formula & symmetry & theory & C$_{33}$ [GPa] \\
\hline
Ca3Au2In3 & P-62m & ML-DFT (r2SCAN) & 64 \\
Zr$_{3}$Co$_{2}$Ge$_{3}$ & C2/m & ML-DFT (r2SCAN) & 256 \\
Ta3Al2 & P4/mbm & ML-DFT (r2SCAN) & 279 \\
HfTiSe & I4/mmm & ML-DFT (r2SCAN) & 175 \\
La$_{2}$GaGe$_{2}$ & C2/c & ML-DFT (r2SCAN) & 122 \\
Y$_{2}$Ga$_{4}$Cu$_{4}$Ni & P6$_{3}$mc & ML-DFT (r2SCAN) & 177 \\
Mg2MoW & P1 & ML-DFT (r2SCAN) & 156 \\
Sr$_{2}$Ge$_{3}$Te$_{5}$S$_{2}$ & P2$_{1}$/c & ML-DFT (r2SCAN) & 46 \\